A fitted model's guesses for real and hypothetical materials

We ran ML-r2SCAN, quasi-harmonic to first order on Ta3Ti2WC (Fd-3m) and found that its mean linear thermal expansion coefficient at 300 K from r2SCAN is 5.5 ×10⁻⁶ K⁻¹.
We ran ML-DFT-r2SCAN on the (210) B2TeF6 surface (C2, #5) and found that its specific surface energy is 0.08 J/m².
We ran ML-DFT-r2SCAN on the (0001) BaY2Rh surface (R3m, #160) and found that its H2O adsorption energy (r2SCAN) is -0.79 eV.
We ran ML-DFT-r2SCAN on K16Se7O29 (Pm) and found that its bulk modulus K is 27.0 GPa.
We ran an ML model of the study of a defect (r2SCAN, against HSE06's band edges) on the H(i) defect in Y2TiO5 (Pnma, #62) (remark: further charges may be stable) and found that its energy of formation of the defect with the Fermi energy at the gap centre, in the growth limit that favours it is 0.64 eV.
When NiAl(110) on TiO2(101) (rutile structure) is calculated with ML-r2SCAN+rVV10 (remark: this method failed a lab check), the ideal work of separation is 1.20 J/m².
We ran ML-r2SCAN+rVV10 on Al2GeSb2 (I4_1md, #109) (at a temperature of 300 K) and found that its lattice thermal conductivity κ_pure of isotopically pure material is 21.4 W/(m K).
We ran ML-HSEsol on HgTa2O6 (R-3, #148) and found that its estimated E_gap is 3.93 eV.